A fitted model's guesses for materials that may not exist:

We ran ML-r2SCAN+rVV10 on glassy Ge–Sb–Se (30 at.% Ge, 11 at.% Sb and 59 at.% Se) (remark: a learned potential made the glass) and found that its formation energy E_f is -0.17 eV atom⁻¹.
We ran ML-r2SCAN+rVV10 on glassy hafnium strontium scandium oxynitride (Hf₀.₄₅Sr₀.₃₇Sc₀.₁₈O₁.₁₅₉N₀.₂₅₄) (remark: a learned potential made the glass) and found that its formation energy E_f is -3.19 eV atom⁻¹.
We ran ML-r2SCAN+rVV10 on glassy As–Sb–Te–Se (15 at.% As, 25 at.% Sb, 35 at.% Te and 25 at.% Se) (remark: a learned potential made the glass) and found that its formation energy E_f is -0.02 eV atom⁻¹.
We ran ML-r2SCAN+rVV10 on amorphous La44C30Zr26 oxide (remark: a learned potential made the glass) and found that its formation energy E_f is -3.37 eV atom⁻¹.